Within ML-r²SCAN, tetragonal ZnZr₄Si (space group No. 124) is found to have an average acoustic velocity of 3.2 km/s.